Surrogate-model predictions

wurtzite AlN [P63mc], Zn_Al-Zn_Al pair
functional: ML-predicted HSE
pairing energy for E_F at the VBM (positive if bound): 0.06 eV

theta-Al2O3, Zn_Al-Cu_Al pair
functional: surrogate HSE
pairing energy for Cu_Al′ + Zn_Al′ -> (Cu_Al–Zn_Al)′′ (positive if bound): -0.32 eV

wurtzite GaN, Be_i-Re_Ga pair
functional: surrogate HSE
pairing energy for Re_Ga′ + Be_i^•• -> (Re_Ga–Be_i)^• (positive if bound): 1.72 eV

Si-I, N_Si-Mo_Si pair
functional: ML-predicted HSE
pairing energy for Mo_Si^• + N_Si^× -> (Mo_Si–N_Si)^• (positive if bound): 2.05 eV

h-BN [P63/mmc], Cl on N's site next to interstitial Cr
functional: surrogate HSE
pairing energy for Cl_N^× + Cr_i′ -> (Cl_N–Cr_i)′ (positive if bound): 2.7 eV

β-Si3N4 [P63/m], Re on Si's site next to interstitial Li
functional: surrogate HSE
pairing energy for Re_Si^•• + Li_i^• -> (Re_Si–Li_i)^••• (positive if bound): -1.11 eV

β-Ga2O3 [C2/m], Mg on Ga's site next to interstitial Na
functional: ML-estimated HSE
pairing energy for Mg_Ga^× + Na_i^• -> (Mg_Ga–Na_i)^• (positive if bound): 0.27 eV

InGaZnO4 [P2/m], Ca on In's site next to interstitial F, an ordered alloy
functional: ML-estimated HSE
pairing energy for E_F at midgap (positive if bound): 0.06 eV

monoclinic HfO2, Cr_i-B_Hf pair
functional: ML-HSE
pairing energy for B_Hf′ + Cr_i^••• -> (B_Hf–Cr_i)^•• (positive if bound): 2.59 eV

wurtzite ZnO, Be_i-In_Zn pair
functional: estimated HSE
pairing energy for neutral pair from neutral constituents (positive if bound): -0.57 eV

monoclinic ZrO2 [P21/c], Hf on Zr's site next to interstitial Li
functional: ML-estimated HSE
pairing energy for Hf_Zr^× + Li_i′ -> (Hf_Zr–Li_i)′ (positive if bound): 0.07 eV

4H-SiC, Sc_C-F_C pair
functional: ML-estimated HSE
pairing energy for E_F at midgap (positive if bound): 2.02 eV

HfSiO4 [I41/amd], As on O's site next to interstitial Fe
functional: surrogate HSE
pairing energy for E_F at the VBM (positive if bound): -3.21 eV

bixbyite In2O3, Ti_In-Si_In pair
functional: ML-predicted HSE
pairing energy for E_F at the CBM (positive if bound): -0.03 eV

cubic BAs [F-43m], Ta on B's site next to Zn on B's site
functional: surrogate HSE
pairing energy for Ta_B^× + Zn_B′ -> (Ta_B–Zn_B)′ (positive if bound): 0.14 eV

zinc-blende SiGe [F-43m], C on Si's site next to Ga on Si's site, an ordered alloy
functional: estimated HSE
pairing energy for C_Si^× + Ga_Si′ -> (C_Si–Ga_Si)′ (positive if bound): 0.09 eV

C [Fd-3m], Na on C's site next to P on C's site
functional: ML-estimated HSE
pairing energy for Na_C^• + P_C^• -> (Na_C–P_C)^•• (positive if bound): 0.11 eV

ordered Hf0.5Zr0.5O2 [Pc], W_Zr-Te_O pair, an ordered alloy
functional: ML-predicted HSE
pairing energy for Te_O^× + W_Zr^•• -> (Te_O–W_Zr)^•• (positive if bound): 0.96 eV

quartz (SiO2) [P3221], Hf_Si-B_Si pair
functional: surrogate HSE
pairing energy for E_F at the VBM (positive if bound): 0.59 eV

zinc-blende GaAs [F-43m], Be_i-As_Ga pair
functional: surrogate HSE
pairing energy for As_Ga^× + Be_i^× -> (As_Ga–Be_i)^× (positive if bound): 1.14 eV

cubic Y2O3 [Ia-3], Ti on Y's site next to interstitial H
functional: estimated HSE
pairing energy for Ti_Y^× + H_i′ -> (Ti_Y–H_i)′ (positive if bound): 0.19 eV